Calculated results with some random noise added

| compound | space group | case | theory | result |
|---|---|---|---|---|
| 4H-SiC | - | 1NN complex of substitutional B on the C site with a single Cl atom replacing C | approximate HSE06 | fixed-charge binding energy (q = -1) 0.28 eV |
| zinc-blende GaP | - | Cd on Ga's site next to Si on Ga's site | approximate HSE06 | binding energy for all-neutral constituents 2.99 eV |
| zircon-type HfSiO4 | - | La_Hf-V_O pair | approximate HSE06 | stabilization energy of the pair in La_Hf(-1) + v_O(+2) → La_Hf–v_O(+1) 1.34 eV |
| β-Ga2O3 | C2/m | H_i defect directly beside a single N atom replacing O | approximate HSE06 | charge-conserving binding energy for N_O(+1) + H_i(+1) → N_O–H_i(+2) 0.06 eV |